Estimates, from a fitted model

Columns: ML-estimated elastic constant C11 [GPa]; ML-estimated formation enthalpy [eV/atom]; ML-estimated bulk modulus [GPa]; ML-estimated melting point [K]
AlNd₂P₂S₃ is 130 -1.65 74 1638
NbPrNaCsO₅ is 130 -2.91 72 1650
Cs₁.₉K₀.₁AgBiCl₆ is 44 -1.52 26.9 802
Mn₂.₄₃Fe₀.₄₇Ca₀.₁₂Al₁.₉₈Si₂.₉₇Ge₀.₀₃O₁₂ is 310 -2.92 179 1687
samarium ruthenium antimonide SmRu₄Sb₁₂ is 180 -0.35 100 1399
NiSr₃Sb₂O₉ is 230 -2.39 140 1996
tin titanium oxide Sn₀.₇Ti₀.₃O₂ is 280 -2.34 199 1949
Cu₀.₃Pt₀.₇ intermetallic is 320 -0.07 237 1542
hafnium yttrium oxide Hf₀.₉₄Y₀.₀₆O₁.₉₀₉ is 390 -3.90 195 2643
SrICl is 50 -2.44 30.7 975
Ti1.5Cu3.5Si3 is 240 -0.38 144 1485
erbium dysprosium vanadium sulfide Er₀.₂₅Dy₀.₇₅VS₄ is 90 -1.42 61 1478
CrBaNi intermetallic [#225] is 75 0.06 38.0 1027
Tb2FeO4 is 220 -3.17 142 2063
lead magnesium niobium oxide PbMg₀.₅Nb₀.₅O₃ is 180 -2.23 115 1600
ZnMnSiO4 is 170 -2.51 125 1563
nickel titanium antimonide Ni₂TiSb is 190 -0.53 147 1596
ordered K₀.₂₅Li₀.₇₅Br is 38 -1.89 20.3 824
BO is 220 -2.08 43.1 1035
silver antimonide Ag₀.₉₄Sb₀.₀₆ [#194] is 130 0.01 96 1075
SbI₅ is 14 -0.17 8.9 424
rubidium nickel iodide RbNiI₃ is 28 -0.86 15.7 875
NdNi₁.₉₆B₂Ir₀.₀₄C is 280 -0.48 181 1904
Mo₃Zn intermetallic is 400 -0.04 222 1966
Mo3Sb4.8Te2.2 is 180 -0.19 105 1459
aluminum yttrium nitride Al₀.₉₈Y₀.₀₂N is 370 -1.63 201 2633
barium niobium nickel oxide BaNb₀.₉Ni₀.₁O₃ is 260 -3.09 146 1922
Fe₀.₅₅Ni₀.₄₅ intermetallic is 210 -0.04 160 1521
sodium zinc indium sulfide Na₁₀Zn₃In₂S₁₁ is 57 -1.16 34.1 1210
SrH₂O₂ is 90 -2.01 31.8 1016
Dy₂Si₅O₁₃ is 190 -3.39 108 1713
HoSb₁₂Ru₄ is 180 -0.34 102 1397